Surrogate-model predictions

Q: What does ML-estimated HSE06 give for N on O's site next to a vacancy of O in HfO2 in Pca21 (remark: shallow levels aren't counted)?
A: The transition level above valence band (+3/+1) is 1.64 eV.

Task: estimate the ML-estimated HSE06 result for a defect pair of an iron interstitial and an oxygen monovacancy in monoclinic zirconium oxide.
Answer: binding energy (positive if they attract) (v_O(+2) + Fe_i(+1) → v_O–Fe_i(+3)) 0.07 eV

Q: What does ML-estimated HSE06 give for a defect pair of carbon-site sulfur and carbon-site sulfur in 4H-carborundum (remark: shallow levels aren't counted)?
A: The transition level above valence band (+2/+1) is 2.72 eV.

Q: What does surrogate HSE06 give for a defect pair of a sodium interstitial and gallium-site hafnium in monoclinic gallia?
A: The binding energy (positive if they attract) (Hf_Ga(+1) + Na_i(+1) → Hf_Ga–Na_i(+2)) is -0.34 eV.

Q: What does estimated HSE06 give for a defect pair of oxygen-site iodine and oxygen-site carbon in α-quartz silicon(IV) oxide?
A: The binding energy (positive if they attract) (between neutral defects) is 3.34 eV.

Task: estimate the ML-HSE06 result for a defect pair of a potassium interstitial and gallium-site antimony in ZB gallium monoarsenide (remark: shallow levels aren't counted).
Answer: transition level above valence band (+3/+1) 1.08 eV

Task: estimate the ML-predicted HSE06 result for Cl on O's site next to interstitial Cu in alpha-Al2O3 in R-3c.
Answer: binding energy (positive if they attract) (Cl_O(+1) + Cu_i(-1) → Cl_O–Cu_i(0)) 1.28 eV

Q: What does ML-estimated HSE06 give for a defect pair of a beryllium interstitial and a nitrogen monovacancy in wurtzite gallium mononitride?
A: The binding energy (positive if they attract) (v_N(-1) + Be_i(+2) → v_N–Be_i(+1)) is 2.68 eV.